formula, symmetry, case, theory, remark, result
PtSi64, R-3m, temperature: 300, ML-r2SCAN, -, "Tr(κ_L)/3 of the isotopically pure material at 300 K (BTE, r2SCAN functional) 11 W/(m K)"
Co7FeN8, "P2/m, No. 10", "neutral vacant N site, μ_N at the N-rich limit", ML-r2SCAN, -, energy of formation 0.1 eV
scheelite-type F4LiSc (112) surface, -, -, ML-r2SCAN, -, ionization energy 9.3 eV
ordered Ga0.2In0.8As (010) surface, "Imm2, No. 44", -, ML-RPBE, -, RPBE-calculated hydrogen adsorption energy ΔE_H* 0.4 eV
MnMoNi2Ta4 (101) surface, "P4/mmm, No. 123", -, "ML-BEEF-vdW, on RPBE's structures", -, BEEF-vdW adsorption energy of CO -2.3 eV
O12Pb4RuZr3, "R3m, No. 160", -, ML-HSE06, -, estimated E_g 2.0 eV
Hg2Mg2S3Te, "C2, No. 5", -, ML-HSEsol, without LO-TO splitting, ω_max(Γ) 343 cm-1
melt-quenched amorphous P2O5-Ta2O5 (molar ratio 61:39), -, -, ML-r2SCAN, a learned potential made the glass, ε_s 10
melt-quenched amorphous Te60As29Se6Ge5, -, -, an ML model of a learned potential, -, density ρ 5.3 g cm⁻³
As5BrHo6, "P4/nmm, No. 129", -, ML-r2SCAN+D4, -, incompressibility 80 GPa
amorphous Cu86Hf14 oxynitride with 22% N, -, -, ML-r2SCAN, a learned potential made the glass, ε_s 16
Ni, -, dilute Sn dopant, ML-r2SCAN, -, enthalpy of solution from the pure element 0.1 eV